Machine-learning estimates, not calculations

[surrogate r²SCAN+rVV10] P-6m2 WC(10-10) on Pm-3m ErMg(110): work of separation = 3.82 J/m²
[surrogate r²SCAN+rVV10] WN(10-10) on a BaNiO3(10-10) substrate (remark: this method failed a lab check: work of separation): work of separation = 0.54 J/m²